Values estimated by a neural network for possibly hypothetical materials.

We ran ML-r2SCAN on the interchange of one Al atom and one Ga atom in Al2GaRh5B2 [I4mm] (charge: 0) and found that its energy to exchange two nearby atoms is 0.07 eV.

We ran ML-r2SCAN on Bi2In9Ba3 [Immm] and found that its plasma frequency is 3.60 eV.

We ran ML-r2SCAN on CdRhY [Pnma] and found that its formation energy is -0.66 eV/atom.

We ran ML-r²SCAN with HSE06 band edges on the Er3Si5/β-Ga2O3(001) contact (remark: this method failed a lab check; 4f levels left out) and found that its electron barrier is -0.16 eV.

When amorphous W40H47B13 at 2.194 g/cm³ is calculated with ML-r²SCAN+rVV10 (remark: a learned potential made the glass), the Young's modulus is 220 GPa.

When a dilute Nb solute in Al [Fm-3m] is calculated with ML-r2SCAN, the heat of solution from its element is -1.10 eV.

We ran ML-r2SCAN on the FeZn13/ZnO(10-10) contact and found that its interface energy is 0.96 J/m².

When ML SnS2 contacted by Ru(10-11) is calculated with ML-r²SCAN+rVV10, the unrelaxed work of separation is 7.18 J/m².

When glassy Al0.55Si0.35Sc0.1Ox is calculated with an ML model of a learned potential, the density is 2.71 g/cm³.

We ran ML-r2SCAN on IrRuVBa3O9 [P63mc] and found that its hole mass is 5.1 m_e.

We ran ML-r²SCAN+rVV10 with HSE06 band edges on the LaRh2(110) [Fd-3m]/BeS(110) [F-43m] interface (remark: this method failed a lab check) and found that its electron barrier is 1.64 eV.

We ran ML-r2SCAN on ZnBa2As2(021) surface [Ibam] (from the bulk band edges) and found that its ionization energy is 2.96 eV.